Surrogate-model predictions

We ran estimated r2SCAN+rVV10 on P6̄m2 WC(101̄1) on I4₁/amd Sn(101) and found that its work of separation is 2.65 J/m².